{"formula": "fluorite-type NiSi₂ (111)/hexagonal CdSe (112̄0) stack", "xc": "ML-r2SCAN+rVV10 with HSE06 band edges", "remark": "this method failed a lab check", "ΦBn [eV]": 0.03}
{"formula": "Sm₃MnCo₂C₆(100) surface", "sg": "Cc", "xc": "ML-r²SCAN", "surface formation energy [J/m²]": 1.65}
{"formula": "Ag₈TeCl₆", "sg": "R3̄", "xc": "ML-HSE", "estimated band-gap energy [eV]": 1.76}
{"formula": "La₅SnSi₂", "sg": "I4/mcm", "xc": "ML-r²SCAN", "plasma energy [eV]": 1.70}
{"formula": "BaPt", "sg": "P6₃/mmc", "xc": "ML-GGA-PBEsol", "estimated band-gap energy [eV]": 0.00}
{"formula": "Hf₃Si₂ contact on CdS (0001̄)", "xc": "ML-r²SCAN", "interfacial energy [J/m²]": -0.44}
{"formula": "Si₀.₆₈₇₅Ge₀.₂₈₁₂₅Sn₀.₀₃₁₂₅–In₀.₆₂₅Al₀.₃₇₅As heterointerface grown on InP(001)", "xc": "ML-HSE06 + spin-orbit coupling", "remark": "this method failed a lab check", "valence band offset Ev(Si₀.₆₈₇₅Ge₀.₂₈₁₂₅Sn₀.₀₃₁₂₅) − Ev(In₀.₆₂₅Al₀.₃₇₅As) [eV]": 0.39}
{"formula": "Cu2TiSe3", "sg": "P21/m", "case": "(10-1) surface, from the bulk band edges", "xc": "ML-HSE", "ionization energy [eV]": 5.41}
{"formula": "Ge₂S₃", "sg": "Pnma", "case": "H_S", "xc": "ML-HSE", "remark": "further charges may be stable", "trap level Et − Ev (+/0) [eV]": 0.69}
{"formula": "Ca₂SrGe", "sg": "Amm2", "xc": "ML-r²SCAN", "modulus of rigidity [GPa]": 19.6}
{"formula": "CS₂BrO₃F₇", "sg": "Pc", "xc": "ML-HSE", "estimated band-gap energy [eV]": 5.21}
{"formula": "amorphous Y47Si45Al8 oxynitride with 37% N", "xc": "ML-r2SCAN+rVV10", "remark": "a learned potential made the glass", "density [g/cc]": 4.09}
{"formula": "V₄Si(011̄2) surface", "sg": "R32", "xc": "ML-r²SCAN", "surface formation energy [J/m²]": 2.62}
{"formula": "Al0.5Ga0.5P/In0.1875Al0.8125P on Al0.375Ga0.625P(001)", "xc": "ML-HSE06 + spin-orbit coupling", "remark": "this method failed a lab check", "valence band offset Ev(Al₀.₅Ga₀.₅P) − Ev(In₀.₁₈₇₅Al₀.₈₁₂₅P) [eV]": 0.08}
{"formula": "MgNbO₃", "sg": "Pm3̄m", "xc": "ML-r²SCAN", "K0 [GPa]": 208}
{"formula": "Ca₇Y₇Ge₁₆", "sg": "Cmcm", "xc": "ML-r2SCAN+rVV10", "estimated band-gap energy [eV]": 0.00}
{"formula": "Th₂TiAl₃(011̄2) surface", "sg": "R3̄m", "xc": "ML-r²SCAN", "surface formation energy [J/m²]": 1.51}
{"formula": "Ti (0001) in contact with rock salt-structured BaO (110)", "xc": "ML-r2SCAN+rVV10 with HSE06 band edges", "ΦBn [eV]": -0.16}
{"formula": "Hf₀.₇Zr₀.₃O₂ deposited on GaN", "xc": "ML-r2SCAN with hybrid band edges", "remark": "a learned potential made the glass; this method failed a lab check", "conduction-edge offset (barrier for electrons) [eV]": 1.67}
{"formula": "amorphous Si45Mg32Al14Ta9 oxide", "xc": "ML-r²SCAN", "remark": "a learned potential made the glass", "estimated bandgap energy with band tails included [eV]": 4.21}
{"formula": "Pmn21 Cu2HgSiS4(010) on Fm-3m CdF2(110)", "xc": "ML-r2SCAN+rVV10 with HSE06 band edges", "valence band offset Ev(Cu₂HgSiS₄) − Ev(CdF₂) [eV]": 3.60}
{"formula": "Y6Sn3Te2O", "sg": "C2/m", "xc": "ML-HSE", "estimated band-gap energy [eV]": 0.00}
{"formula": "Ca2YSbO6", "sg": "R-3", "case": "(01-12) surface, from the bulk band edges", "xc": "ML-HSE", "ionization energy [eV]": 6.03}
{"formula": "Rh (111) in contact with orthorhombic perovskite-structured CaTiO₃ (100)", "xc": "ML-r2SCAN+rVV10 with HSE06 band edges", "ΦBn [eV]": 0.44}